# Predictions of a model fitted to DFT for known or invented materials

Calculations on ML InSe contacted by Rh(111) with ML-r2SCAN+rVV10 with HSE06 band edges (remark: this method failed a lab check) yield an n-type SBH of 0.5 eV.
Calculations on ML MoSSe (S side down) contacted by ZrSiSe with ML-r2SCAN+rVV10 with HSE06 band edges (remark: this method failed a lab check) yield an n-type SBH of 0.6 eV.